Surrogate-model predictions (not first-principles results):

the AlAsSb (93.75% Sb)/In$_{0.9375}$Al$_{0.0625}$As$_{0.5625}$Sb$_{0.4375}$ interface, pseudomorphic on GaSb(001) was studied in ML-HSE06 + spin-orbit coupling (remark: this method failed a lab check), where its valence band offset of the first layer with respect to the second layer equals -0.25 eV.
Within ML-DFT-HSE06, a bromine monovacancy in Rb$_2$SeBr$_6$ (P4/mnc) (remark: further charges may be stable) is found to have a (+1/0) CTL above the VBM of 1.36 eV.
Within ML-r2SCAN with HSE06 band edges, a substitutional barium impurity at the cesium site in CsRb$_2$Ho(PO$_4$)$_2$ (P-3m1) (in the growth that favours it most) (remark: further charges may be stable) is found to have a formation energy (E$_F$ = E$_g$/2) of 0.23 eV.
Within ML-DFT-r2SCAN, Mg$_4$Sc$_2$Al$_3$Sn$_3$ (Cmmm) is found to have a bulk modulus of 61 GPa.
ZnRh$_3$ (Pm-3m) was studied in ML-DFT-r2SCAN, where its room-temperature resistivity equals 16.1 μΩ-cm.
LaCuSi$_3$ (I4mm) was studied in ML-DFT-r2SCAN (remark: without LO-TO splitting), where its highest optical phonon frequency at Γ equals 363 cm-1.
amorphous hafnium titanium oxide (Hf$_{0.93}$Ti$_{0.07}$O$_2$) was studied in ML-r2SCAN+rVV10 (remark: a learned potential made the glass), where its mass density ρ$_m$ equals 9.18 g/cc.
Within ML-DFT-HSE06, Tl2LaAcSe4 (P2/m) is found to have an electronic dielectric constant of 6.67.
Within an ML model of the study of adsorption in HSE06 (starting from r2SCAN's structures), the (001) surface of NaW$_2$O$_5$(AsO$_4$) (P2$_1$2$_1$2$_1$) is found to have a hydrogen adsorption energy calculated with the HSE06 hybrid functional of -0.77 eV.
Within ML-DFT-r2SCAN, Mg$_2$Rh$_{12}$P$_7$ (P-6) is found to have a ΔE$_f$ of -0.80 eV atom⁻¹.
Within ML-r2SCAN+rVV10 with HSE06 band edges, O on Sb's site in Ga4Sb3As (P-43m) (remark: further charges may be stable) is found to have a (0/-1) CTL above the VBM of 0.26 eV.
Within ML-DFT-r2SCAN, Y$_6$Zn$_{23}$As (P2$_1$2$_1$2$_1$) is found to have a bulk modulus of 87 GPa.
InTa7O19 (P-6c2) was studied in ML-DFT-r2SCAN, where its static dielectric constant ε$_0$ equals 52.1.
Within ML-DFT-r2SCAN, K₂ThBr₆ (Immm) is found to have a hole mass of 2.32 m0.
the Al$_{0.0625}$Ga$_{0.9375}$As$_{0.25}$Sb$_{0.75}$/Cd$_{0.1875}$Mg$_{0.8125}$S$_{0.5625}$Se$_{0.4375}$ interface, pseudomorphic on InP(001) was studied in ML-HSE06 + spin-orbit coupling (remark: this method failed a lab check), where its conduction band offset of the second layer with respect to the first layer equals 0.08 eV.
amorphous Al59Ga36Sr5 oxynitride with 23% N was studied in ML-DFT-r2SCAN (remark: a learned potential made the glass), where its predicted bandgap with tail states equals 2.85 eV.
amorphous indium gallium tin oxide (In$_{0.49}$Ga$_{0.28}$Sn$_{0.23}$O$_{1.615}$) was studied in ML-r2SCAN+rVV10 (remark: a learned potential made the glass), where its E-modulus equals 115 GPa.
Within ML-DFT-r2SCAN, the (105) surface of Cd$_2$Ru$_4$ZnSn (I4$_1$/amd) is found to have a surface energy of 1.38 J m-2.
Within ML-DD-RSH-CAM, a substitutional fluorine impurity at the sulfur site in Hf$_2$N$_2$S (Immm) (remark: further charges may be stable) is found to have a (0/-1) CTL above the VBM of 3.20 eV.
Fe–Ca–Co–Ti metallic glass (64 at.% Fe, 17 at.% Ca, 14 at.% Co and 5 at.% Ti) was studied in ML-DFT-r2SCAN (remark: a learned potential made the glass; the modulus is about 15% above a fully relaxed glass's), where its E-modulus equals 80 GPa.
Within ML-r2SCAN+rVV10, a-Ge–Sb–Se (29 at.% Ge, 10 at.% Sb and 61 at.% Se) (remark: a learned potential made the glass) is found to have an E-modulus of 19.3 GPa.
Within ML-r2SCAN+rVV10, Pnma CaZrO3(100) on Amm2 BaTiO3(010), fit 2 (remark: this method failed a lab check) is found to have an interfacial work of separation of 2.77 J m-2.
SrAlGaO$_4$ (Pnma) was studied in ML-DFT-r2SCAN, where its static dielectric constant ε$_0$ equals 10.3.
Within ML-RPBE, the (10-14) surface of Rh$_5$Pd$_2$ (R-3m) is found to have an E$_{ads}$(H) from RPBE of -0.47 eV.
The (001) surface of Mg$_2$MnNb$_2$O$_8$ (C2/c) was studied in an ML model of the study of adsorption in HSE06+D4 (starting from r2SCAN's structures), where its E$_{ads}$ of CO (HSE06+D4) equals -0.45 eV.
ML SnS$_2$ contacted by NiTe$_2$ was studied in ML-r2SCAN+rVV10, where its unrelaxed work of separation W$_{sep}$ equals 0.28 J m-2.
The (103) surface of La5Sb4O (Immm) was studied in ML-r2SCAN+rVV10, where its surface energy equals 0.73 J m-2.
Within ML-r2SCAN, quasi-harmonic to first order, lithium gallate (R-3m) is found to have a r²SCAN orientation-averaged coefficient of linear thermal expansion at 300 K of 16.9 ppm/K.
Within ML-r2SCAN with HSE06 band edges, a hydrogen monovacancy in C$_{12}$H$_{21}$N$_2$NaS (P-1) (remark: further charges may be stable) is found to have a (+1/0) CTL above the VBM of 1.09 eV.
A substitutional phosphorus impurity at the oxygen site in Lu$_2$WO$_6$ (P2$_1$2$_1$2$_1$) was studied in ML-r2SCAN with HSE06 band edges (remark: further charges may be stable), where its (+1/0) CTL above the VBM equals 3.28 eV.
Zr$_4$GaSnC$_2$ (P-6m2) was studied in ML-DFT-PBEsol, where its shear modulus equals 94 GPa.
the LaAl$_{0.25}$Sc$_{0.75}$O$_3$/KTaO$_3$ interface, pseudomorphic on BaSn$_{0.5}$Ti$_{0.5}$O$_3$(001) was studied in an ML model of a dielectric-dependent hybrid + spin-orbit coupling (remark: this method failed a lab check), where its valence band offset of the first layer with respect to the second layer equals 0.00 eV.